These notes report only estimates from a machine-learned model of what the named methods would give, not calculations or measurements. Some random noise has been added.

The surrogate HSE06 result for the complex binding energy (neutral pair from neutral constituents, positive means attraction) of the Li_{Ce}-Te_{O} complex in fluorite ceria is about 5.0 eV.
Using surrogate HSE06, we find that the binding energy E_b for neutral defects (positive if bound) for a defect pair of a platinum-for-beryllium substitution and the oxygen vacancy in wurtzite BeO (P63mc, no. 186) is 3.71 eV.
This section concerns As on In's site next to Mn on In's site in zinc-blende InP (F-43m), whose complex binding energy (neutral pair from neutral constituents, isolated defects minus complex) in surrogate HSE06 is about 1.1 eV.
For vanadium at an interstitial site adjacent to substitutional vanadium on the titanium site in rutile (titania), the E_b for neutral pair from neutral constituents (energy released on pairing) expected from surrogate HSE06 is about 0.6 eV.
Next is Sb on F's site next to Ti on Ca's site in CaF2 (Fm-3m), where surrogate HSE06 puts the pair binding energy (neutral defects, positive means attraction) at 5.0 eV.
Within surrogate HSE06, the association energy for neutral pair from neutral constituents (positive means attraction) for a Bi–S defect pair (Bi_Hf–S_O) in zircon-type hafnium(IV) silicate comes to 0.12 eV.
Question: For the N_Te-Zn_i associate in cubic CdTe, what is the binding energy E_b for neutral pair from neutral constituents (positive if bound) in surrogate HSE06? Answer: about 2.0 eV.
At the surrogate HSE06 level, the pairing energy (energy cost of separating the pair) for neutral defects for the complex formed by Ba at the Ga position and a S interstitial in gallium antimonide-I is 1.5 eV.
At the surrogate HSE06 level, the binding energy of the complex (neutral pair from neutral constituents, energy released on pairing) for the V_W-P_W complex in 2H-WSe₂ is 0.6 eV.
The surrogate HSE06 number for the binding energy (positive if they attract) (between neutral defects) of Fe_B-Znᵢ in zinc-blende BN is 3.6 eV.
The value we adopt for the surrogate HSE06 binding energy (positive if they attract) (between neutral defects) of a pair made of indium-site arsenic and indium-site manganese in zinc-blende indium phosphide is about 0.76 eV.
If surrogate HSE06 is used for the Sb_{O}-W_{In} complex in bixbyite diindium trioxide (Ia3̄), the resulting binding energy of the complex (energy cost of separating the pair) for neutral pair from neutral constituents is about -0.5 eV.
